Source of all values: a machine-learned model estimating the named method's output, not calculations or measurements. Some random noise has been added.

Here the binding energy (positive if they attract) (between neutral defects) for the manganese–vacancy complex (Mn$_\text{i}$–V$_\text{Zn}$) in ZnO is given by ML-predicted HSE06 as 6.63 eV.
For the binding energy for neutral defects (energy cost of separating the pair) of Al on Hf's site next to In on Hf's site in HfSiO4 (I41/amd), ML-predicted HSE06 yields 0.45 eV.
Evaluating the binding energy of the complex (neutral defects, positive = bound) for a Bi–Co defect pair (Bi_Te–Co_i) in zinc blende cadmium(II) telluride with ML-predicted HSE06 gives 1.94 eV.
When the vacancy-Sn pair (VO–SnGe) in α-quartz GeO$_2$ is treated with ML-predicted HSE06, the binding energy of the complex (energy cost of separating the pair) for neutral defects is 0.3 eV.
Note on the niobium-palladium pair (Nb_Sn–Pd_Sn) in α-stannous oxide (No. 129): binding energy (positive if they attract) (between neutral defects) with ML-predicted HSE06 is 1.83 eV.
In the case of a complex of a single Sn atom replacing Te and one Pt atom in place of a host Te atom at nearest-neighbour separation in ML MoTe$_2$ (remark: all defects neutral), the pairwise binding energy from ML-predicted HSE06 is 1.1 eV.
The entry for a single Pt adatom and one Ba atom in place of a host Mo atom in adjacent positions in the ML MoSe$_2$ lattice records the ML-predicted HSE06 neutral-pair binding energy as 2.8 eV.
Entry for Pt on Zn's site next to interstitial vanadium in wurtzite ZnO (P63mc): ML-predicted HSE06 binding energy (positive if they attract) (between neutral defects) = 4.0 eV.
Note that the ML-predicted HSE06 binding energy (positive if they attract) (between neutral defects) for the C-H pair (CGa–HSb) in zinc blende GaSb (F-43m, cubic) is 1.3 eV.
